1. In6SrTh2 (Immm, orthorhombic): ML-r2SCAN meta-GGA E_form -0.48 eV per atom